Learned estimates of DFT results for materials that may not exist (not calculations):

Calculations on boron in an interstitial position (B_i) in HoSeCl (Pmmn) with an ML model of the study of a defect (r2SCAN+rVV10, against HSE06's band edges) (remark: further charges may be stable) yield an E_f(defect) at E_F = (E_V + E_C)/2 for the most favorable chemical potentials of 3.48 eV.

Calculations on interstitial Zn in YLaO3 (R3c) with an ML model of the study of a defect (r2SCAN, against HSE06's band edges) (remark: further charges may be stable) yield an E_f(defect) at E_F = (E_V + E_C)/2 for the most favorable chemical potentials of 1.93 eV.